Surrogate-model predictions

Within estimated hybrid DFT (HSE06), Li on Al's site next to Sr on Al's site in alpha-Al2O3 [R-3c] (remark: shallow levels aren't counted) is found to have a transition level above valence band (-2/-3) of 2.66 eV.
Within ML-estimated hybrid DFT (HSE06), the v_Hf-v_Hf complex in monoclinic HfO2 [P21/c] (remark: shallow levels aren't counted) is found to have a transition level above valence band (-3/-4) of 2.26 eV.